{"formula": "FeSi3As4", "sg": "I-42m", "case": "(102) surface, from the bulk band edges", "xc": "ML-DFT-HSE06", "ionization potential [eV]": 5.42}
{"formula": "Sr6Y2W3O18(01-18) slab", "sg": "R-3m", "case": "from the bulk band edges", "xc": "ML-DFT-HSE06", "ionization potential [eV]": 6.41}
{"formula": "Pr2NiO3F2(010) slab", "sg": "Cccm", "case": "from the bulk band edges", "xc": "ML-DFT-HSE06", "remark": "4f levels left out", "ionization potential [eV]": 6.79}
{"formula": "Ga2AsP(113) slab", "sg": "P-4m2", "case": "from the bulk band edges", "xc": "ML-DFT-HSE06", "ionization potential [eV]": 5.43}
{"formula": "SrPa2O6(011) slab", "sg": "Immm", "case": "from the bulk band edges", "xc": "ML-DFT-r2SCAN", "ionization potential [eV]": 6.46}
{"formula": "Na2BiO4(11-21) slab", "sg": "P-62m", "case": "from the bulk band edges", "xc": "ML-DFT-r2SCAN", "ionization potential [eV]": 5.91}
{"formula": "Ba2La2O5(001) slab", "sg": "P2_1/m", "case": "from the bulk band edges", "xc": "ML-DFT-r2SCAN", "ionization potential [eV]": 3.65}
{"formula": "NiPSe3", "sg": "C2/m", "case": "(130) surface, from the bulk band edges", "xc": "ML-r2SCAN+rVV10", "ionization potential [eV]": 5.76}